Task: estimate the ML-r2SCAN meta-GGA result for a tetragonal NiSr4O5(310) slab in I4/m.
Answer: ESS − EV (filled surface states) 0.273 eV

Q: What does ML-r²SCAN+U give for the (21-31) surface of Pb4NiO6 in R-3c?
A: The ESS − EV (filled surface states) is 0.211 eV.

Q: What does ML-r2SCAN meta-GGA give for the (100) surface of HgSnF6 in Fm-3m?
A: The ESS − EV (filled surface states) is 0.337 eV.

Task: estimate the ML-r²SCAN+U result for a trigonal VCa2O3(10-11) slab in P-3m1.
Answer: ESS − EV (filled surface states) 0.187 eV

Task: estimate the ML-r²SCAN+U result for a tetragonal BeCd2CaO4(103) slab in I-42m.
Answer: ESS − EV (filled surface states) 0.218 eV

Task: estimate the ML-r²SCAN+rVV10 result for an orthorhombic ordered Mg0.5Hg0.5Se(130) slab in Pmc2_1.
Answer: ESS − EV (filled surface states) 0.181 eV

Q: What does ML-r²SCAN+U give for a tetragonal AlCoLiF6(110) slab in P4_2nm?
A: The ESS − EV (filled surface states) is 0.59 eV.

Q: What does ML-r²SCAN+rVV10 give for a tetragonal YPO4(101) slab in I4_1?
A: The ESS − EV (filled surface states) is 0.497 eV.

Q: What does ML-r²SCAN+U give for a monoclinic FeCaSrF7(010) slab in P2/c?
A: The ESS − EV (filled surface states) is 0.422 eV.

Q: What does ML-r2SCAN meta-GGA give for a rhombohedral Sr3TlB3O9(14-50) slab in R-3?
A: The ESS − EV (filled surface states) is 1.01 eV.

Q: What does ML-r²SCAN+rVV10 give for a tetragonal In2BeGeAs4(101) slab in I-42m?
A: The ESS − EV (filled surface states) is 0.269 eV.

Q: What does ML-r²SCAN+U give for the (111) surface of SrMgFeF7 in P2/c?
A: The ESS − EV (filled surface states) is 0.61 eV.

Task: estimate the ML-r2SCAN meta-GGA result for an orthorhombic ordered Si0.3Sn0.7O2(010) slab in Cmmm.
Answer: ESS − EV (filled surface states) 0.407 eV

Q: What does ML-r2SCAN meta-GGA give for the (010) surface of Be3AlN3 in P21/c?
A: The ESS − EV (filled surface states) is 0.309 eV.

Q: What does ML-r2SCAN meta-GGA give for a hilgardite-type Ba2B5O9Cl(100) slab?
A: The ESS − EV (filled surface states) is 0.63 eV.

Task: estimate the ML-r2SCAN meta-GGA result for a monoclinic Ag2VO6P(100) slab in C2/m.
Answer: ESS − EV (filled surface states) 0.301 eV

Q: What does ML-r²SCAN+U give for a triclinic ReHf2O6(01-1) slab in P-1?
A: The ESS − EV (filled surface states) is 0.307 eV.

Q: What does ML-r2SCAN meta-GGA give for a trigonal Mg7O7HF(0001) slab in P-3m1?
A: The ESS − EV (filled surface states) is 0.188 eV.

Task: estimate the ML-r2SCAN meta-GGA result for a tetragonal SnTeO3(100) slab in P4_1.
Answer: ESS − EV (filled surface states) 0.164 eV

Q: What does ML-r2SCAN meta-GGA give for an orthorhombic CaSF4(100) slab in Cmcm?
A: The ESS − EV (filled surface states) is 0.169 eV.

Task: estimate the ML-r2SCAN meta-GGA result for a cubic CuErO3(221) slab in Pm-3m.
Answer: ESS − EV (filled surface states) 0.190 eV

Task: estimate the ML-r2SCAN meta-GGA result for a monoclinic NbGaSr4O8(010) slab in P2_1/c.
Answer: ESS − EV (filled surface states) 0.249 eV

Task: estimate the ML-r2SCAN meta-GGA result for the (111) surface of Hg2GeO4 in Fddd.
Answer: ESS − EV (filled surface states) 0.271 eV

Q: What does ML-r2SCAN meta-GGA give for the (001) surface of C10H16N2O4 in P21/c?
A: The ESS − EV (filled surface states) is 0.161 eV.

Q: What does ML-r²SCAN+U give for the (0001) surface of CsNa7Co2O6 in R3?
A: The ESS − EV (filled surface states) is 0.162 eV.

Q: What does ML-r2SCAN meta-GGA give for a tetragonal CuLu4Na3O8(105) slab in I4_1md?
A: The ESS − EV (filled surface states) is 0.309 eV.

Task: estimate the ML-r²SCAN+U result for a monoclinic W3Sr2O8(22-3) slab in Cm.
Answer: ESS − EV (filled surface states) 0.307 eV

Task: estimate the ML-r²SCAN+rVV10 result for the (001) surface of C6H12N2O6P2Zn2 in P21/c.
Answer: ESS − EV (filled surface states) 0.70 eV

Task: estimate the ML-r2SCAN meta-GGA result for a monoclinic CaGeTiO5(100) slab in C2/c.
Answer: ESS − EV (filled surface states) 0.443 eV

Task: estimate the ML-r2SCAN meta-GGA result for the (110) surface of MgPoGeO5 in C2/c.
Answer: ESS − EV (filled surface states) 0.185 eV

Q: What does ML-r²SCAN+U+rVV10 give for a tetragonal CoRb3Br5(100) slab in I4/mcm?
A: The ESS − EV (filled surface states) is 0.162 eV.

Q: What does ML-r2SCAN meta-GGA give for the (010) surface of RhGeSe in P21/c?
A: The ESS − EV (filled surface states) is 0.286 eV.